Estimated by a model fitted to DFT

monoclinic hafnia (P21/c), niobium atom occupying a hafnium lattice site paired with the copper interstitial | ML-predicted DFT-HSE06 | binding energy E_b (positive if bound) for Nb_Hf^{×} + Cu_i^{•} → (Nb_Hf-Cu_i)^{•}: 0.32 eV
gallium(III) nitride, lutetium atom occupying a gallium lattice site paired with an yttrium atom occupying a gallium lattice site | ML-predicted DFT-HSE06 | binding energy E_b (positive if bound) for neutral pair from neutral constituents: -0.07 eV
alpha-Al2O3 (R-3c), Ca on Al's site next to Cd on Al's site | ML-estimated DFT-HSE06 | binding energy E_b (positive if bound) for Ca_Al′ + Cd_Al^{×} → (Ca_Al-Cd_Al)′: 0.38 eV